Machine-learning estimates, not calculations

film of Cr(100) (Im3̄m) on BaHCl(001) (P4/nmm) by estimated r²SCAN+rVV10 (remark: this method failed a lab check: work of separation) => work of separation 0.29 J/m²
W(110)/HfO₂(111) (baddeleyite structure) by estimated r²SCAN+rVV10 (remark: this method failed a lab check: a work of adhesion's change between two substrates) => work of separation 1.96 J/m²
film of SrCuAs(101̄0) (P6₃/mmc) on Rh₂S₃(100) (Pbcn) by estimated r²SCAN+rVV10 => work of separation 1.39 J/m²
film of Ru₄Si₃(001) (Pnma) on TiGa₃(001) (I4/mmm) by estimated r²SCAN+rVV10 => work of separation 3.77 J/m²
Cmcm NiB(010) on P63/mmc Re(0001) by estimated r²SCAN+rVV10 => work of separation 4.14 J/m²
film of Co(0001) (P6₃/mmc) on RbTbSe₂(0001) (R3̄m) by estimated r²SCAN+rVV10 (remark: this method failed a lab check: work of separation) => work of separation 0.46 J/m²
P-3m1 MgBr2(0001) on F-43m BAs(110) by estimated r²SCAN+rVV10 => work of separation 0.25 J/m²
film of ThN(100) (Fm3̄m) on SrZn₂As₂(101̄1) (P3̄m1) by estimated r²SCAN+rVV10 (remark: this method failed a lab check: work of separation) => work of separation 0.99 J/m²
film of YZn(100) (Pm3̄m) on Al(100) (Fm3̄m) by estimated r²SCAN+rVV10 => work of separation 2.52 J/m²
film of Mg(101̄1) (P6₃/mmc) on KLaO₂(101̄4) (R3̄m) by estimated r²SCAN+rVV10 (remark: this method failed a lab check: work of separation) => work of separation 0.5 J/m²
P63/mmc Ti2InN(0001) on Fd-3m YNi2(111) by estimated r²SCAN+rVV10 => work of separation 3.46 J/m²
Cd(0001)/YB₆(111) (calcium hexaboride type) by estimated r²SCAN+rVV10 (remark: this method has passed no lab check, and failed one on pairs that react) => work of separation 0.9 J/m²